Estimated by a model fitted to DFT

Within ML-predicted r2SCAN, Ag on the C site paired with a C vacancy in charge state 0 in C (diamond-cubic) is found to have a kinetic barrier to long-range diffusion of 8.14 eV.